Machine-learning estimates, not calculations

* P42/n Nb3Si(100) on C2 Ni5Ge3(110): ML-r2SCAN+rVV10 work of separation 3.7 J/m²
* cubic AcH$_2$ (111)/hexagonal SrPd$_5$ (0001): ML-r2SCAN+rVV10 work of separation 3.2 J/m²
* tetragonal Nb$_3$Si$_2$ (100)/cubic PtAl (100): ML-r2SCAN+rVV10 work of separation 3.3 J/m²
* hexagonal Zr (0001)/CaF2-type NiSi$_2$ (111): ML-r2SCAN+rVV10 work of separation 3.7 J/m²
* Fm-3m PtSn2(111) on P63/mmc SrAgP(10-10): ML-r2SCAN+rVV10 (remark: this method failed a lab check: work of separation) work of separation 1 J/m²
* Fm-3m Pt(110) on P63/mmc Nb2AlC(0001): ML-r2SCAN+rVV10 work of separation 6.2 J/m²
* hexagonal SrAg$_5$ (0001)/hexagonal NbN (10$\bar{1}$1): ML-r2SCAN+rVV10 work of separation 2.4 J/m²
* C2/m Pt3Si(11-1) on Fm-3m Pb(111): ML-r2SCAN+rVV10 work of separation 2.2 J/m²
* P63/mmc Tl(0001) on P-3m1 SrZn2As2(0001): ML-r2SCAN+rVV10 (remark: this method failed a lab check: work of separation) work of separation 0.8 J/m²
* trigonal HfS$_2$ (0001)/orthorhombic InI (001): ML-r2SCAN+rVV10 work of separation 0.3 J/m²
* trigonal Ni$_2$In$_3$ (10$\bar{1}$0)/cubic Laves phase LuIr$_2$ (111): ML-r2SCAN+rVV10 work of separation 3.5 J/m²
* trigonal Ti$_3$O (0001)/tetragonal Mo$_2$N (001): ML-r2SCAN+rVV10 work of separation 4.7 J/m²